compound  space group  theory  remark  result
a-(In2O3)0.527(GeO2)0.473  -  ML-r2SCAN+rVV10  a learned potential made the glass  formation energy -1.78 eV/atom
orthorhombic AlV2Bi2AsO12  Pbcn  ML-r2SCAN meta-GGA  -  formation energy -2.10 eV per atom
NbKrF7  P21/c  ML-HSE06 hybrid DFT  -  estimated band gap 5.55 eV
rhombohedral Y2ScInS6  R3  ML-r2SCAN meta-GGA  -  bulk modulus 77 GPa
InxGa1−xSb (x = 0.375)/In0.4375Al0.125Ga0.4375As grown on InP(001)  -  ML-HSE06 + spin-orbit coupling  this method failed a lab check  hole barrier from the first layer into the second 1.04 eV
rhombohedral Mg10Sc4Zn6NiRu2Pt  R-3m  ML-r2SCAN meta-GGA  -  estimated band gap 0.00 eV
Bi2Te3 monolayer/CoSi2 (110) interface  -  ML-r2SCAN+rVV10  -  unrelaxed work of separation 1.11 J/m²
monoclinic NaTi5O10  P2/m  ML-r2SCAN meta-GGA  -  formation energy -3.19 eV per atom
trigonal Fr3Ca2ZnF9  P-3m1  ML-r2SCAN meta-GGA  -  mean electron effective mass 0.45 electron masses
hexagonal HfZr4Sc2Al2N5  P63/mmc  ML-HSE06 hybrid DFT  -  estimated band gap 0.00 eV
Cd0.3125Mg0.6875S0.625Te0.375/In0.875Ga0.125As0.375P0.625 grown on InP(001)  -  ML-HSE06 + spin-orbit coupling  this method failed a lab check  hole barrier from the first layer into the second -0.43 eV
orthorhombic Ba4Gd4Ga6N2O  Imm2  ML-r2SCAN meta-GGA  -  formation energy -1.04 eV per atom